Machine-learning estimates, not calculations

Within ML-estimated r2SCAN+rVV10, Fe₂B (001)/wurtzite CuI (11-20) (remark: this method failed a lab check: work of separation) is found to have a work of separation W_sep of 1.27 J m-2.